Surrogate-model predictions

Ag2BaS2(0001) (P-3m1) deposited on SbI3(0001) (R-3) by estimated r²SCAN+rVV10 => separation work 0.4 J/m2